* LaV2Ni7Ge2Ru in I4/mmm, tetragonal: ML-r2SCAN phonon-limited resistivity at 300 K 65 μΩ cm